Rough figures, taken from calculations and perturbed at random.

For a GaSe/antimonene heterobilayer, approximate r²SCAN+rVV10 with HSE06 band edges gives the electron barrier from the lower sheet into the upper as about 0.0 eV.
According to approximate DFT-r2SCAN, the transition level above valence band (+2/0) for Ca on Hf's site next to W on Hf's site in monoclinic HfO2 (P21/c) (remark: the host may rearrange around Ca_Hf–W_Hf(+2)) equals 0.0 eV.
If approximate DFT-HSE06 is used for Ru hopping between interstitial positions in bixbyite In2O3 (#206, q = +4, unpaired electrons: 2) (remark: The lowest form's or the saddle's largest moves, in the smaller cell and then in HSE06, add up to over 0.8 Å, so HSE06's value is less sure), the resulting migration barrier (in all three dimensions) is 1.40 eV.
We report the approximate r²SCAN (Ansatz, on a learned potential's structure, mesh ang: 24) segregation energy per defect for a Σ3(112) grain boundary in W with C in hole 1, in a 2-fold cell as -1.94 eV.
Question: For a MoxW1−xS2 (x = 0.25)/WTeSe heterobilayer (remark: this method failed a lab check: barrier for holes), what is the hole barrier from the lower sheet into the upper in approximate r²SCAN+rVV10 with HSE06 band edges? Answer: about 1.12 eV.
For a system consisting of Mg on Zr's site next to Ti on Zr's site in monoclinic ZrO2 (P21/c) (remark: the host may rearrange around Mg_Zr–Ti_Zr(+1); the host may rearrange around Mg_Zr(+1)), the approximate DFT-HSE06 binding energy (positive if they attract) (Mg_Zr(+1) + Ti_Zr(0) → Mg_Zr–Ti_Zr(+1)) is -0.15 eV.
Q: What is the approximate r²SCAN+rVV10 with HSE06 band edges electron barrier for CdTe(110) [F-43m] contacted by Nb4O5(100) [P42/nmc] (remark: this method failed a lab check: a barrier's change between two metals on one substrate)? A: about 0.26 eV.
Modelling Al substituting for Mg neighboring a H interstitial defect in MgO with approximate DFT-HSE06, one finds that the binding energy (positive if they attract) (between neutral defects) is about 3.00 eV.
Note that the approximate DFT-r2SCAN top of the highest hop in which the guest moves for diffusion of the B_Si-V_Si complex in fluorite-type CoSi2 (#225) is 2.0 eV.
